# Output of a DFT surrogate for real and hypothetical materials (not first-principles results)

According to ML-r2SCAN+rVV10, LiBaBiCl6 (space group P312) has an energy of formation of -1.99 eV per atom.